Machine-learning estimates, not calculations

HfSiO4 in I41/amd, As on Si's site next to interstitial Fe / ML-predicted HSE06 / binding energy (positive if they attract) (As_Si(-1) + Fe_i(0) → As_Si–Fe_i(-1)): 0.81 eV
monoclinic HfO2, Be on Hf's site next to interstitial O / ML-predicted HSE06 / charge-conserving binding energy for Be_Hf(-2) + O_i(0) → Be_Hf–O_i(-2): 0.89 eV
α-Al2O3, Li on Al's site next to Ta on Al's site / ML-predicted HSE06 (remark: shallow levels aren't counted) / transition level above valence band (-2/-3): 8.09 eV
Ge in Fd-3m, Cr migration by the interstitial mechanism, diamond-cubic, charge +2 / ML-estimated r2SCAN / long-range migration barrier: 0.52 eV
ZnSe in F-43m, migration of interstitial Ni, zinc-blende, charge +2 / surrogate r2SCAN / migration energy: 0.51 eV
bulk hexagonal BN, nearest-neighbour pair of Ag on the B sublattice and Zn occupying one B site / ML-predicted HSE06 / energy released by the reaction Ag_B(+1) + Zn_B(0) → Ag_B–Zn_B(+1): 1.07 eV
wurtzite AlN in P63mc, Fe on Al's site next to interstitial H / estimated HSE06 / binding energy of the pair in charge state +1: 0.27 eV
MgO in Fm-3m, Ag_Mg-Sc_Mg complex / surrogate HSE06 (remark: shallow levels aren't counted) / energy of the +2/+1 transition above the valence band top: 0.37 eV